Wherever a method is named below, the value is a machine-learned estimate of what it would give, not a calculation or measurement. Some random noise has been added.

The table lists the ML-estimated r2SCAN segregation energy per dopant atom for an interstitial Ni atom where HfAl3 (D023) meets Ge(110) (remark: an idealized interface) as -2.5 eV.
ML-estimated r2SCAN puts the segregation energy (best interface site versus semiconductor bulk, negative values favour pile-up) for substitutional Se at the interface that Si(111) forms with ScNi2Ga (remark: an idealized interface) at -2.63 eV.
Going by ML-estimated r2SCAN, the segregation energy (dopant energy at the best interface site minus that inside the semiconductor) for S occupying one Si site placed at the amorphous Hf0.7Al0.3O1.59N0.18-on-SiGe(001) interface (remark: an idealized interface; a learned potential made the glass) should be -1.4 eV.
The ML-estimated r2SCAN data give the best-site segregation energy (interface minus semiconductor interior) for the Pt_i defect at the junction of Os and Si(001) (remark: an idealized interface) as -2.2 eV.
For the interfacial segregation energy (energy at the preferred interface site, taking the semiconductor interior as zero) for one Li atom in an interstitial position where Hf2Ga3 meets Si(110) (remark: an idealized interface), the ML-estimated r2SCAN value is about -0.93 eV.
In the case of the N_Si substitutional defect in the interfacial region of Ti3Rh5/Si(111) (remark: an idealized interface), the bulk-to-interface segregation energy from ML-estimated r2SCAN is -1.9 eV.
In the case of one Mn atom in an interstitial position at the interface of Si(110) with an overlayer of WGe2 (remark: an idealized interface), the segregation energy (minimum dopant energy over interface sites minus its energy within the semiconductor) from ML-estimated r2SCAN is -1.43 eV.
For an extra W atom between lattice sites at the buried interface of Zr2Si-covered Si(111) (remark: an idealized interface), the minimum segregation energy (interface minus semiconductor interior, at the most favourable site) expected from ML-estimated r2SCAN is -2.49 eV.
